Estimates, from a fitted model

Property summary for GeS₀.₄₄Se₀.₅₆: ML-estimated E_g, 1.07 electron-volts.

props['TeSe2']['ML-estimated C33'] = '100 GPa'

The tabulated ML-estimated melting point of monoclinic Y₂NBr₃ (No. 12) is 1247 kelvin.

The standard ML-estimated specific electrical resistance of Co₁.₁₂₅Ru₀.₁₂₅P is 88 μΩ cm.

The reference value for the ML-estimated heat of formation of magnesium chloride bromide is -2.0 eV/at..

yeah Cu₀.₃Co₂.₇O₄ has an ML-estimated linear coefficient of thermal expansion of 11 10⁻⁶/K

It is known that tetragonal MgCu₂SiTe₄ (No. 82) has an ML-estimated band gap of 1.82 eV.

Here we consider Si₄S₃, which has an ML-estimated formation enthalpy of -0.70 eV/atom.